Surrogate-model predictions

surrogate r2SCAN+rVV10 run on Fm-3m ZrN(100) on Pm-3n Nb3Pt(100) finished: work of separation = 3.11 J/m²
surrogate r2SCAN+rVV10 run on β-Mo2N (100)/trigonal Sc2C (0001) finished: work of separation = 3.59 J/m²
surrogate r2SCAN+rVV10 run on cubic Ti2C (100)/orthorhombic In4Te3 (010) (remark: this method failed a lab check: work of separation) finished: work of separation = 1.39 J/m²
surrogate r2SCAN+rVV10 run on PuBr3-type DyCl3 (010)/monoclinic Pb2O3 (10-1) finished: work of separation = 0.3 J/m²
surrogate r2SCAN+rVV10 run on C40 NbGe2 (10-11)/L10 MnPt (110) finished: work of separation = 2.98 J/m²
surrogate r2SCAN+rVV10 run on Pm-3n V3Ge(111) on Imm2 Cu2SnTe3(010) finished: work of separation = 2.5 J/m²
surrogate r2SCAN+rVV10 run on fcc Rh (111)/M'-GdTaO4 (010) (remark: this method failed a lab check: work of separation) finished: work of separation = 1.11 J/m²
surrogate r2SCAN+rVV10 run on cubic AlP (111)A/fluorite CaF2 (111) finished: work of separation = 1.14 J/m²
surrogate r2SCAN+rVV10 run on P21/m TaSe3(10-1) on F-43m ZnTe(110) (remark: this method failed a lab check: work of separation) finished: work of separation = 0.18 J/m²
surrogate r2SCAN+rVV10 run on cubic ZrMo2 (100)/L12 ScRh3 (110) finished: work of separation = 5.24 J/m²
surrogate r2SCAN+rVV10 run on antiperovskite Ti3AlN (100)/monoclinic HfTe3 (001) finished: work of separation = 1.57 J/m²
surrogate r2SCAN+rVV10 run on R-3m HgIn(11-20) on Fm-3m Al(111) finished: work of separation = 1.2 J/m²